Surrogate-model predictions

crystal	space group	case	method	migration barrier [eV]
Ga2O3	C2/m	Lu migration by the vacancy mechanism, β-phase, on Ga's site, paired with a vacancy of Ga, charge -3	ML-predicted DFT-HSE06	2.14
SiC	F-43m	Sr migration by the vacancy mechanism, 3C, on C's site, paired with a vacancy of C, charge +2	ML-predicted DFT-r2SCAN	4.95
silicon	Fd-3m, #227	Fe hopping between interstitial positions, diamond-cubic, +2 charge state	surrogate DFT-r2SCAN	0.69
YAG	Ia-3d, #230	Sn hopping between interstitial positions, garnet, neutral	ML-DFT-HSE06	0.65